Crystal & Symmetry & System & Theory & Remark & Result \\
\hline
nickel germanide (001) covered by iron platinum (001) & - & - & ML-r²SCAN+rVV10 & this method failed a lab check & work of separation 3.47 J/m2 \\
Fr4RaSr2CaGe4 & #31 & (001) facet & ML-r²SCAN+rVV10 & - & surface energy σ 0.30 J/m2 \\
a-Si$_{0.43}$Hf$_{0.31}$Al$_{0.26}$O$_{0.748}$N$_{0.748}$ & - & - & ML-r²SCAN+rVV10 & a learned potential made the glass & formation energy E_f -2.24 eV atom⁻¹ \\
crystalline Zr3Tl on amorphous HfO2 with 7 O/nm² between them & - & - & ML-DFT-r2SCAN & a learned potential made the glass; this method failed a lab check & effective metal work function 3.60 eV \\
sodium bromide (100)/aluminum arsenide (100) & - & - & ML-r²SCAN+rVV10 with HSE06 band edges & - & valence band discontinuity ΔEv (positive if higher in NaBr) -2.98 eV \\
PtGe2 on GaN(0001) & - & - & ML-DFT-r2SCAN & - & interfacial energy σ 1.37 J/m2 \\
I41/amd CaCrO4(100) on F-43m YNiBi(100) & - & - & ML-r²SCAN+rVV10 with HSE06 band edges & - & valence band discontinuity ΔEv (positive if higher in CaCrO4) -3.69 eV \\
AcTi2Bi3S4O6 & P1 & - & ML-DFT-r2SCAN & - & me* 0.88 m0 \\
Bi2CSbSe5 & #36 & - & ML-r²SCAN+rVV10 & - & me* 0.43 m0 \\
LiCa2ReN4 & #11 & - & ML-DFT-HSE06 & - & clamped-ion dielectric permittivity ε(∞) 4.86 \\
MnSiO3 & #129 & - & ML-r²SCAN+U & - & bulk elastic modulus 123 GPa \\
YTaO4 & #15 & sodium-for-yttrium substitution (Na_Y) & ML-r²SCAN with HSE06 band edges & further charges may be stable & (-1/0) defect level above the top of the valence band 0.97 eV \\